Approximate values from a learned model:

We ran ML-HSE06 on Ba$_{2}$ZrTiInTe$_{10}$ [Cmc2$_{1}$] and found that its estimated band gap is 0.08 eV. When Co$_{2}$Pt$_{9}$Ir [Pmm2] is calculated with ML-HSE06, the estimated band gap is 0.00 eV. We ran ML-HSE06 on Zn$_{7}$Mo$_{6}$O$_{24}$ [P$\bar{1}$] and found that its estimated band gap is 1.86 eV. We ran ML-HSE06 on SrY$_{4}$Ge$_{3}$Ti$_{2}$O$_{17}$ [P$\bar{1}$] and found that its estimated band gap is 4.79 eV. We ran ML-HSE06 on V$_{2}$PdSe$_{4}$S$_{2}$ [C2/m] and found that its estimated band gap is 0.00 eV. We ran ML-HSE06 on Ca$_{2}$BeSb$_{2}$ [I$\bar{4}$2d] and found that its estimated band gap is 0.69 eV. When BaSrYCuGaS$_{3}$ [Cmc2$_{1}$] is calculated with ML-HSE06, the estimated band gap is 0.00 eV. We ran ML-HSE06 on Rb$_{2}$Ba$_{2}$YNp$_{3}$O$_{12}$ [P$\bar{1}$] and found that its estimated band gap is 2.76 eV. We ran ML-HSE06 on HfAlFe4 [F-43m] and found that its estimated band gap is 0.00 eV. We ran ML-HSE06 on C16H16S4O3 [P-1] and found that its estimated band gap is 2.61 eV. When Sr$_{7}$CoTi$_{6}$Os$_{2}$O$_{24}$ [P1] is calculated with ML-HSE06, the estimated band gap is 1.13 eV. When Zr$_{28}$Te$_{48}$Se$_{3}$ [P$\bar{3}$1m] is calculated with ML-HSE06, the estimated band gap is 0.00 eV. When Cu3SeS2 [Cmcm] is calculated with ML-HSE06, the estimated band gap is 0.00 eV. When CaGeTe$_{2}$ [P2$_{1}$/m] is calculated with ML-HSE06, the estimated band gap is 1.58 eV. We ran ML-HSE06 on Li$_{3}$TlY$_{4}$CdF$_{18}$ [P3] and found that its estimated band gap is 6.04 eV. When La$_{5}$BiS$_{6}$ [C2/m] is calculated with ML-HSE06, the estimated band gap is 0.73 eV.